Q: What does ML-r²SCAN give for crystalline Mo3ZrC4 on amorphous Al2O3 with 4.5 O/nm² between them (remark: a learned potential made the glass; this method failed a lab check)?
A: The effective work function is 4.30 eV.

Q: What does ML-DD-RSH-CAM give for a thorium antisite on the zinc site in Na$_{3}$ThZnSi$_{6}$AsN$_{10}$ (space group No. 2) (remark: further charges may be stable)?
A: The (0/+) CTL above the VBM is 3.29 eV.